Machine-learning estimates, not calculations

[surrogate r2SCAN+rVV10] NiAs(10-11) (P6₃/mmc) on top of BaBiO₃(111) (C2/m) (remark: this method failed a lab check: work of separation): work per unit area to separate the interface into two free surfaces = 1.57 J m⁻²
[surrogate r2SCAN+rVV10] Pm-3m LaPb3(111) on Pmmn Ag3Sn(100): work per unit area to separate the interface into two free surfaces = 1.42 J m⁻²
[surrogate r2SCAN+rVV10] NiB(010) (Cmcm) on top of RbLaS₂(10-14) (R-3m) (remark: this method failed a lab check: work of separation): work per unit area to separate the interface into two free surfaces = 0.79 J m⁻²
[surrogate r2SCAN+rVV10] HfTe₅(010) (Cmcm) on top of Be(10-11) (P6₃/mmc): work per unit area to separate the interface into two free surfaces = 0.45 J m⁻²